Neither calculated nor measured, every value below is a machine-learned model's estimate of what the named method would find. Some random noise has been added.

Estimated r2SCAN relaxed adhesion energy (work per area to split the interface, minimized over which surface keeps the impurity) for RuAl(110)/orthorhombic perovskite-type LaScO3(001) with Si at a dose of 1.4e15 cm^-2 between film and substrate (remark: not checked against measurements): 1.5 J/m2.
Within estimated r2SCAN, the relaxed work of separation (cost per unit area of detaching the film, with the impurity on the more favourable face) for the Au(111)/VC(001) (rock salt structure) stack with 4.7 atoms of Cr per square nanometre between the layers (remark: not checked against measurements) comes to 1.69 J/m2.
What does estimated HSE06 give for the binding energy (energy released when two neutral defects form a neutral pair) of a defect pair in SiGe with a single B interstitial next to B substituting for Si? about 2.4 eV.
In this work, the segregation energy (energy change on moving the dopant from inside the semiconductor to its most stable interface site) for substitutional Sb on the Si site sitting between the amorphous Zr0.9Y0.1O1.95 film and the Si(001) surface (remark: an idealized interface; a learned potential made the glass) at the estimated r2SCAN level is -0.4 eV.
What does estimated HSE06 give for the defect-defect binding energy of germanium with Ta at a site normally held by Ge sitting right next to Ga substituting for Ge (remark: all defects neutral)? about 0.6 eV.
For a system consisting of the Ta_i defect at the interface between Ni3Sb and Si(001) (remark: an idealized interface), the estimated r2SCAN best-site segregation energy is -2.5 eV.
As for Bi(0001) bonded to anti-rutile-type Ti2N(111) with an amount of P equivalent to 0.88 ML in between (remark: this method has passed no lab check, and failed one on pairs that react), the work of adhesion (energy per area to part the interface into relaxed surfaces, leaving the impurity where the energy is lower) with estimated r2SCAN+rVV10 comes out at 0.3 J/m2.
Within the estimated r2SCAN approximation, the segregation energy (negative when the best interface site is more stable than a site inside the semiconductor) for Te occupying one Si site at the plane of contact between ScZn12 and Si(111) (remark: an idealized interface) takes the value -1.2 eV.
Property: relaxed separation work (lower of the values for leaving the impurity on the film or on the substrate); system: the V(110)/bixbyite-type Y2O3(110) interface with N at a coverage of 0.58 ML (remark: not checked against measurements); estimated r2SCAN value: 1.38 J/m².
